Surrogate-model predictions

[surrogate r2SCAN+rVV10] PbTiO₃(100) (Pm3̄m)/RuS₂(100) (Pa3̄) junction: work of separation per unit area = 1.09 J/m2
[surrogate r2SCAN+rVV10] W₂C(111) (Pbcn)/Mg₂Si(110) (Fm3̄m) junction (remark: this method failed a lab check: work of separation): work of separation per unit area = 2.87 J/m2
[surrogate r2SCAN+rVV10] Gd₂BiO₂(001) (I4/mmm)/ZrO₂(100) (P4₂/nmc) junction (remark: this method failed a lab check: work of separation): work of separation per unit area = 2.01 J/m2
[surrogate r2SCAN+rVV10] RuAl(110) on top of Bi₂O₃(010) (bismite type) (remark: this method failed a lab check: a work of adhesion's change between two substrates): interface separation energy = 1.18 J/m2